Estimates from a network trained on simulations for known or invented materials (not simulated directly):

crystal	space group	functional	unscreened Drude plasma frequency ħω_p [eV]
AuGaPt	Pnma	ML-DFT-r2SCAN	5.72